| formula | symmetry | functional | E_vac − E_F [eV] |
|---|---|---|---|
| MoCoAs (110) | #216 | ML-r²SCAN | 4.37 |
| Al5Si2Zn (101) | #140 | ML-r²SCAN | 4.21 |